Properties predicted by machine learning for materials that may not exist (not simulated directly).

Task: estimate the ML-r²SCAN result for AuPbMo<sub>12</sub>Ca<sub>4</sub>N<sub>17</sub> (Imm2).
Answer: bulk modulus under hydrostatic loading 202 GPa

Q: What does ML-r²SCAN give for Zr<sub>4</sub>SiC<sub>2</sub>S (P-6m2)?
A: The bulk modulus under hydrostatic loading is 162 GPa.

Task: estimate the ML-r2SCAN+U result for Mg3CoAl4O10 (Pca21).
Answer: bulk modulus under hydrostatic loading 191 GPa

Task: estimate the ML-r²SCAN result for Ga<sub>2</sub>YLaGe (P4/mmm).
Answer: bulk modulus under hydrostatic loading 67 GPa

Q: What does ML-r²SCAN give for MgPtSn2 (Cmcm)?
A: The bulk modulus under hydrostatic loading is 86 GPa.

Q: What does ML-r2SCAN+rVV10 give for Sr<sub>3</sub>B<sub>6</sub>As<sub>3</sub>P<sub>5</sub> (Pmn2<sub>1</sub>)?
A: The bulk modulus under hydrostatic loading is 66 GPa.

Task: estimate the ML-r²SCAN result for MgBaO<sub>2</sub> (P4/nmm).
Answer: bulk modulus under hydrostatic loading 91 GPa

Task: estimate the ML-r²SCAN result for HgAg<sub>5</sub>Ga<sub>3</sub>Y<sub>3</sub> (P-4m2).
Answer: bulk modulus under hydrostatic loading 83 GPa

Task: estimate the ML-r2SCAN+rVV10 result for InTiS2 (R-3m).
Answer: bulk modulus under hydrostatic loading 47 GPa

Q: What does ML-r²SCAN give for CrCu11Ge11 (P3)?
A: The bulk modulus under hydrostatic loading is 100 GPa.

Task: estimate the ML-r2SCAN+U result for As<sub>3</sub>TeO<sub>7</sub> (C222<sub>1</sub>).
Answer: bulk modulus under hydrostatic loading 33 GPa

Q: What does ML-r²SCAN give for Rh<sub>22</sub>Ni<sub>21</sub>Al<sub>5</sub>Ta<sub>14</sub> (Cmmm)?
A: The bulk modulus under hydrostatic loading is 243 GPa.

Q: What does ML-r²SCAN give for Ti2Ir2Cu2GaCr (P-4m2)?
A: The bulk modulus under hydrostatic loading is 191 GPa.

Q: What does ML-r²SCAN give for Sc6N2OS3 (P-1)?
A: The bulk modulus under hydrostatic loading is 135 GPa.

Task: estimate the ML-r²SCAN result for Pt<sub>6</sub>MnSc (P4/mmm).
Answer: bulk modulus under hydrostatic loading 220 GPa

Q: What does ML-r²SCAN give for Au<sub>2</sub>Bi<sub>6</sub>TeSe<sub>3</sub> (C2/m)?
A: The bulk modulus under hydrostatic loading is 50 GPa.

Q: What does ML-r²SCAN give for MgY<sub>2</sub>Ge (P4/mmm)?
A: The bulk modulus under hydrostatic loading is 58 GPa.

Q: What does ML-r²SCAN give for Lu3IrC (Pmna)?
A: The bulk modulus under hydrostatic loading is 104 GPa.

Q: What does ML-r²SCAN give for Cu4SiP8 (I41/a)?
A: The bulk modulus under hydrostatic loading is 97 GPa.

Q: What does ML-r²SCAN give for In<sub>2</sub>PtLa<sub>8</sub> (C2/m)?
A: The bulk modulus under hydrostatic loading is 39 GPa.

Q: What does ML-r2SCAN+U give for N9O17 (P-1)?
A: The bulk modulus under hydrostatic loading is 12 GPa.

Q: What does ML-r²SCAN give for CrSi<sub>4</sub>Tc<sub>8</sub>Mo<sub>3</sub> (P4<sub>2</sub>/n)?
A: The bulk modulus under hydrostatic loading is 269 GPa.

Q: What does ML-r2SCAN+U give for NiZn<sub>2</sub>TeO<sub>6</sub> (P2<sub>1</sub>/c)?
A: The bulk modulus under hydrostatic loading is 168 GPa.